Within ML-r2SCAN, CuInGa2 (Cmcm) is found to have a bulk modulus B0 of 74 GPa.
Within ML-r2SCAN with HSE06's shift, amorphous Ge0.56Mg0.44O0.748N0.541 (remark: a learned potential made the glass; this method failed a lab check) is found to have an estimated Tauc gap energy ET of 3.45 eV.